Machine-learning estimates, not calculations

- niobium arsenide (001) (I4_1md)/sodium hydride (100) (Fm-3m) interface: estimated r2SCAN+rVV10 (remark: this method failed a lab check: work of separation) work of separation 2.15 J m⁻²
- KHoS2(10-11) (R-3m)/carbon(100) (Fd-3m) interface: estimated r2SCAN+rVV10 work of separation 1.17 J m⁻²
- Pt3Si(11-1) (C2/m)/tin selenide (100) (Pnma) interface: estimated r2SCAN+rVV10 (remark: this method failed a lab check: work of separation) work of separation 1.29 J m⁻²
- YGe3(010) (Cmcm)/tantalum diboride (10-12) (P6/mmm) interface: estimated r2SCAN+rVV10 work of separation 3.28 J m⁻²
- C2/m TaSb2(20-1) on P4/nmm InBi(102): estimated r2SCAN+rVV10 work of separation 0.8 J m⁻²
- niobium(110) on diamond-structured carbon(001): estimated r2SCAN+rVV10 (remark: this method failed its lab check) work of separation 4.27 J m⁻²
- Fm-3m ScSb(100) on Im-3m Fe(111): estimated r2SCAN+rVV10 work of separation 2.23 J m⁻²
- I4/mcm W5Si3(100) on Fm-3m NbN(100): estimated r2SCAN+rVV10 work of separation 2.21 J m⁻²
- Pm-3m ScPt(110) on F-43m BN(110): estimated r2SCAN+rVV10 (remark: this method failed a lab check: work of separation) work of separation 1.32 J m⁻²
- sodium(111) (Im-3m)/RbHoO2(0001) (R-3m) interface: estimated r2SCAN+rVV10 (remark: this method failed a lab check: work of separation) work of separation 0.24 J m⁻²
- P4/mmm MnAl(001) on Fm-3m NaBr(100): estimated r2SCAN+rVV10 (remark: this method failed a lab check: work of separation) work of separation 0.51 J m⁻²
- silicon ditelluride (0001) (P-3m1)/tungsten(100) (Im-3m) interface: estimated r2SCAN+rVV10 work of separation 3.38 J m⁻²
- PdCoO2(01-12) (R-3m)/lithium sulfide (110) (Fm-3m) interface: estimated r2SCAN+rVV10 (remark: this method failed a lab check: work of separation) work of separation 0.93 J m⁻²
- Cmcm BaCu4S3(010) on P-3m1 HfSe2(0001): estimated r2SCAN+rVV10 work of separation 0.52 J m⁻²
- Fddd TiSi2(111) on Pm-3m SrTiO3(100): estimated r2SCAN+rVV10 (remark: this method failed a lab check: work of separation) work of separation 1.16 J m⁻²
- chromium aluminum carbide (10-10) (P6_3/mmc)/strontium sulfide (100) (Fm-3m) interface: estimated r2SCAN+rVV10 (remark: this method failed a lab check: work of separation) work of separation 0.53 J m⁻²